Surrogate-model predictions

Calculations on substitutional Y on the Zn site directly beside N at an interstitial site in wurtzite ZnO with estimated HSE06 yield a binding energy, neutral complex from neutral partners of 1.81 eV.